Machine-learning estimates, not calculations

crystal & theory & remark & work of separation (WoS) [J/m²] \\
\hline
LaZn$_{5}$(10$\bar{1}$0) on top of CuInS$_{2}$(101) & surrogate r²SCAN+rVV10 & this method failed a lab check: work of separation & 1.9 \\
Rh(100) on top of KTbS$_{2}$(10$\bar{1}$4) & surrogate r²SCAN+rVV10 & this method failed a lab check: work of separation & 1.9 \\
Fd-3m ZnGa2O4(110) on Fd-3m Mg2GeO4(110) & surrogate r²SCAN+rVV10 & - & 4.3 \\
Im-3m Nb(110) on Immm Sr2PdO3(001) & surrogate r²SCAN+rVV10 & this method failed a lab check: work of separation & 1.8 \\